Calculated results with some random noise added

Task: estimate the approximate HSE06 result for the V_O-V_O complex in monoclinic HfO2.
Answer: reaction energy gain for v_O(+1) + v_O(+2) → v_O–v_O(+3) -0.15 eV

Task: estimate the approximate HSE06 result for B occupying one C site and the Be-on-Si substitution side by side in 4H-SiC (remark: B_C–Be_Si(+3) can rearrange into a lower defect; B_C–Be_Si can rearrange into a lower defect).
Answer: complex binding energy with E_F at the valence band's top 3.67 eV